Estimates, from a fitted model

# ML-estimated thermal conductivity k [W/(m K)]; ML-estimated highest Γ-point phonon frequency [cm⁻¹]; ML-estimated Debye temperature Θ_D [K]; ML-estimated formation enthalpy [eV per atom]; ML-estimated bulk modulus B [GPa]
Zn0.91Mg0.09Se is 5.6 286 270 -0.92 63
F8LuRb2Y is 2.0 470 290 -3.98 51
NbMn0.4Fe0.6Sn is 5.1 283 330 -0.19 140
Al4Sn3O12 [P1] is 7.7 844 610 -2.70 200
CeOS2Sb is 0.9 481 260 -1.90 68
GeO0.17Se0.83 is 1.0 476 210 -0.38 31
Sc0.82Yb1.18Si2O7 is 4.5 1075 540 -3.51 160
AlIn3Te2 is 3.2 285 170 -0.34 34
Zn0.7Mg0.3Se is 4.2 298 260 -1.05 59
AgBiBr6Rb2 is 0.37 179 140 -1.22 23
selenium hexafluoride is 1.5 836 150 -1.62 6.9
Si3N3.71O0.11Se0.11 is 31 1089 890 -1.29 220
chromium diarsenide is 6.4 319 430 -0.22 120
DyLiSn [P-62m] is 2.6 285 290 -0.71 58
Zr0.9Y0.1O1.926 is 2.9 742 550 -3.80 180
Na1.8Li0.2MoO4 [C2/m] is 2.4 913 390 -2.18 49
B5Eu3O12 is 8.0 1227 550 -3.12 150
Br5CuK3 is 1.0 223 140 -1.51 15
Ba2H3O6Ta is 1.5 2400 300 -2.49 63
Li2ZrWO6 is 3.4 883 500 -2.77 120
BaCo10P6 is 2.9 429 450 -0.62 160
La2Fe2S4.5Se0.5 is 1.3 359 290 -1.61 74
silver hydride [Fm-3m] is 4.1 984 230 0.19 57
Ba5NiS6 [C2/m] is 1.1 302 240 -2.06 47
LaK0.08Cu0.32Te2 [Pbcm] is 0.8 186 200 -1.44 47
O3ScYb is 4.3 660 500 -3.84 180
SrFe2As1.2P0.8 is 3.2 350 310 -0.72 71
GdO4Sb is 5.7 755 410 -2.66 150
CaCrF6K is 2.1 574 380 -3.45 49
Al5O12Sm3 is 8 859 640 -3.65 180
O7Sc2Sn2 is 3.3 794 600 -2.85 210
CuEuSi is 10 289 270 -0.55 66